Estimates from a network trained on simulations for real and hypothetical materials (not calculations):

| Crystal | Symmetry | System | Functional | Migration energy barrier [eV] |
|---|---|---|---|---|
| BaHfGe3O9 | P-6c2 | Ba diffusing interstitially, ion charge: 2, path: the easiest | ML-HSE06 on a learned potential's paths | 2.01 |